Surrogate-model predictions

estimated DFT-HSE06 run on monoclinic HfO2 [P21/c], Br on O's site next to Hf on O's site finished: Eb for Br_O¹⁺ + Hf_O⁰ -> (Br_O–Hf_O)¹⁺ (positive = bound) = 0.89 eV
surrogate DFT-HSE06 run on 3C-silicon carbide, N–H defect pair (N_Si–H_i) finished: Eb for N_Si¹⁺ + H_i¹⁺ -> (N_Si–H_i)²⁺ (positive = bound) = 0.79 eV